RbGe₂Br₅ is described by an ML-estimated E_g of 2.68 eV. La₂CoIr₀.₂Ge₀.₈O₆ is described by an ML-estimated E_g of 2.96 eV. Cs3W3NO13 is described by an ML-estimated E_g of 3.57 eV. Pt₂Sb (platinum antimonide) is described by an ML-estimated electrical resistivity of 26 μΩ-cm. Sr₂ZrO₄ (strontium zirconium oxide) is described by an ML-estimated E_g of 5.73 eV. KTe2Sm is described by an ML-estimated E_g of 1.87 eV. KTa₀.₆₈Nb₀.₀₀₁O₃.₃₁₉ (potassium tantalum niobium oxide) is described by an ML-estimated volume per atom of 15.4 Å³ per atom. the Tb-Ni-Pd-Bi compound TbNi₀.₆₁₂Pd₀.₁₀₈Bi₂.₁₄ is described by an ML-estimated Debye temperature Θ_D of 189 K. ZnSi₀.₂₅Sn₀.₇₅As₂ (I4̄2d) is described by an ML-estimated E_g of 0.58 eV. Mn(BrO₃)₂ is described by an ML-estimated E_g of 3.33 eV. RbLiSeO₄ is described by an ML-estimated elastic constant c12 of 22.0 GPa. CuBiAsO₃ is described by an ML-estimated indentation hardness of 7.1 gigapascals.